Estimates, from a fitted model

Columns: ML-estimated band gap E_g [eV]; ML-estimated Debye temperature θ_D [K]; ML-estimated shear modulus [GPa]
Sn0.7In0.3S, 1.17 225 20.3
Ce₄S₀.₂Se₃O₃.₈, 1.59 284 37.1
MgC₀.₉₈Si₀.₀₂O₃, 7.08 718 68
TeBiI₀.₄Cl₀.₆, 0.54 138 11.0
In₀.₀₆Ga₀.₉₄As, 1.32 333 44.2
SbOBr (antimony oxybromide), 2.99 173 15.1
Cd₂InSbS₅, 2.02 219 19.7
Fe₄Cu₀.₉₈NiS₀.₀₂O₈, 1.71 499 60